Estimated by a model fitted to DFT

- orthorhombic ZrSi(111) grown on NaCl-type ThP(100): estimated r2SCAN+rVV10 interfacial work of separation 1.81 J/m²
- I4/mcm Mo5Ge3(100) on Pnma LaBO3(101): estimated r2SCAN+rVV10 (remark: this method failed a lab check: work of separation) interfacial work of separation 1.23 J/m²
- orthorhombic Sr3GeO(100) grown on orthorhombic BaMgF4(010): estimated r2SCAN+rVV10 interfacial work of separation 0.7 J/m²
- W5Si3-structured W5Si3(101)–Zr(0001) interface: estimated r2SCAN+rVV10 (remark: this method has passed no lab check, and failed one on pairs that react) interfacial work of separation 4.46 J/m²
- hexagonal Be(10-10) grown on tetragonal Sn(110): estimated r2SCAN+rVV10 interfacial work of separation 1.64 J/m²
- P-3m1 TiSe2(0001) on R-3m RbSmS2(11-20): estimated r2SCAN+rVV10 (remark: this method failed a lab check: work of separation) interfacial work of separation 0.38 J/m²
- hexagonal TaS2(0001) grown on chalcopyrite CuBS2(101): estimated r2SCAN+rVV10 (remark: this method failed a lab check: work of separation) interfacial work of separation 0.7 J/m²
- body-centered cubic Na(110) grown on tetragonal Nb4O5(100): estimated r2SCAN+rVV10 interfacial work of separation 1.35 J/m²